## Zr2Au6Zn (C2/m, No. 12)
ML-DFT-r2SCAN results
maximum ρλ over the transport axes: 28.3 ×10⁻¹⁶ Ω m²

## MgPd14Pt (P4/mmm, No. 123)
ML-DFT-r2SCAN results
maximum ρλ over the transport axes: 9.6 ×10⁻¹⁶ Ω m²

## CaRuSi (P4/nmm)
ML-DFT-r2SCAN results
maximum ρλ over the transport axes: 92 ×10⁻¹⁶ Ω m²

## CaHf2ZrCu6Sn2 (P2)
ML-DFT-r2SCAN results
maximum ρλ over the transport axes: 29.3 ×10⁻¹⁶ Ω m²

## Sr4Cu (I4/m, No. 87)
ML-DFT-r2SCAN results
maximum ρλ over the transport axes: 30.8 ×10⁻¹⁶ Ω m²

## HfV2Nb2 (Cmcm, No. 63)
ML-DFT-r2SCAN results
maximum ρλ over the transport axes: 22.0 ×10⁻¹⁶ Ω m²

## Ba3Cu2 (I4/mmm, No. 139)
ML-DFT-r2SCAN results
maximum ρλ over the transport axes: 25.2 ×10⁻¹⁶ Ω m²

## alpha-La3Al11
ML-DFT-r2SCAN results
maximum ρλ over the transport axes: 29.6 ×10⁻¹⁶ Ω m²